Machine-learning estimates, not calculations

## P-3m1 AgScSe2(0001) on P63/mmc CuScO2(10-10)
ML-r²SCAN+rVV10 results
interface separation energy: 0.64 J m-2

## FeNi(001)/Ti2GaC(0001) interface
ML-r²SCAN+rVV10 results
interface separation energy: 4.16 J m-2

## YNi2(110)/LuMg(110) interface
ML-r²SCAN+rVV10 results
interface separation energy: 3.21 J m-2

## LaGaO3(100)–Rh(001) interface
ML-r²SCAN+rVV10 results
remark: this method failed a lab check: a work of adhesion's change between two substrates
work of interfacial separation per unit area: 1.92 J m-2

## GaAs(110)/GdTaO4(001) interface
ML-r²SCAN+rVV10 results
interface separation energy: 0.57 J m-2

## YPd3(111)/SrTl(100) interface
ML-r²SCAN+rVV10 results
interface separation energy: 2.06 J m-2

## I4/mcm Ir3Si(101) on P6322 Ni3N(0001)
ML-r²SCAN+rVV10 results
interface separation energy: 4.98 J m-2

## SmSI(0001)/YSF(0001) interface
ML-r²SCAN+rVV10 results
interface separation energy: 0.25 J m-2

## Y3Ge4(001)/Sb2Te3(0001) interface
ML-r²SCAN+rVV10 results
remark: this method failed a lab check: work of separation
interface separation energy: 0.96 J m-2

## YZn(100)/Sc4C3(100) interface
ML-r²SCAN+rVV10 results
remark: this method failed a lab check: work of separation
interface separation energy: 2.38 J m-2

## NdGa2(0001)/Pd(110) interface
ML-r²SCAN+rVV10 results
interface separation energy: 4.27 J m-2

## B6As(10-11)/BaCu2Se2(001) interface
ML-r²SCAN+rVV10 results
interface separation energy: 1.98 J m-2

## HoHg(111)/Mn3Ga(001) interface
ML-r²SCAN+rVV10 results
interface separation energy: 2.45 J m-2

## Pm-3n Nb3Te(110) on R-3c LaAlO3(11-20)
ML-r²SCAN+rVV10 results
remark: this method failed a lab check: work of separation
interface separation energy: 2.29 J m-2

## NbB2(10-11)/hexagonal MoTe2(0001) interface
ML-r²SCAN+rVV10 results
remark: this method failed a lab check: work of separation
interface separation energy: 0.57 J m-2

## Ca(100)/Cs(100) interface
ML-r²SCAN+rVV10 results
interface separation energy: 0.33 J m-2